{"compound": "magnesium molybdate", "space_group": "#13", "system": "point defect N_O, growth conditions giving the lowest defect formation energy", "method": "ML-r²SCAN with HSE06 band edges", "remark": "further charges may be stable", "defect formation energy E^f for a mid-gap Fermi level [eV]": 3.18}
{"compound": "(121) Ge2TeO3 surface", "space_group": "#17", "method": "ML-r²SCAN+rVV10", "specific surface energy [J/m²]": 0.66}